Please note that all values here are machine-learned estimates of the indicated method's results, not actual calculations or measurements. Some random noise has been added.

The ML-estimated r2SCAN minimum segregation energy (interface minus semiconductor interior, at the most favourable site) for Se substituting for Ge at the buried interface of Rh-covered Ge(110) (remark: an idealized interface) is -2.4 eV.
With ML-estimated HSE06, the pairing energy (isolated neutral defects minus neutral pair, positive if bound) for the B-on-Si substitution as a nearest neighbour of the Br_O substitutional defect in zircon, ZrSiO4 is about 6.40 eV.
The ML-estimated r2SCAN value of the bulk-to-interface segregation energy for Sn on the Si sublattice at an interface site in the CoSi/Si(111) stack (remark: an idealized interface) is -0.38 eV.
For a single Br atom replacing Ge next to one F atom in place of a host Ge atom in SiGe, ordered as zinc blende (the real alloy is random), the neutral complex binding energy expected from ML-estimated HSE06 is about 2.5 eV.
Result for Au at an interstitial site immediately neighbouring one Ag atom in an interstitial position in germanium, ML-estimated HSE06 level, defect binding energy (pair and separate parts all uncharged, positive means bound): about 1.2 eV.
The ML-estimated HSE06 value of the total binding energy (neutral cluster relative to all its separate neutral parts, positive if bound) for the STe2V cluster in silicon is 8.2 eV.
ML-estimated r2SCAN predicts the bulk-to-interface transfer energy (dopant energy at the best interface site minus that in the semiconductor) for a single Ti interstitial located at the Si(001)/amorphous Sc0.6La0.4O1.5 boundary (remark: an idealized interface; a learned potential made the glass) to be about -1.7 eV.
ML-estimated HSE06 | Sc substituting for Mg with the Zr_Mg substitutional defect as its nearest neighbour in rock-salt MgO | neutral-pair binding energy | 0.4 eV
Turning to the vanadium-on-Si substitution and a single Ru interstitial in adjacent positions in the Si lattice (remark: all defects neutral), the ML-estimated HSE06 pairwise binding energy amounts to 1.6 eV.
Applied to one Nb atom in an interstitial position with the O-on-Si substitution as its nearest neighbour in silicon, ML-estimated HSE06 gives the defect binding energy (pair and separate parts all uncharged, positive means bound) as 2.4 eV.
This section concerns a complex of an interstitial W atom and the O interstitial at nearest-neighbour separation in hexagonal La2O3, whose binding energy (energy released when two neutral defects form a neutral pair) in ML-estimated HSE06 is 4.0 eV.
[ML-estimated r2SCAN] The bulk-to-interface transfer energy (dopant energy at the best interface site minus that in the semiconductor) for an extra vanadium atom between lattice sites where Mo meets Si(001) (remark: an idealized interface) is about -2.6 eV.
With the ML-estimated HSE06 functional, the defect-defect binding energy for ZrSiO4 (I41/amd) with Cu occupying one Zr site sitting right next to a single Sc atom replacing Zr (remark: all defects neutral) works out to 0.0 eV.
Within ML-estimated HSE06, the neutral-state binding energy for Ca occupying one Sr site immediately neighbouring one Hf atom in place of a host Ti atom in SrTiO3 comes to 0.9 eV.
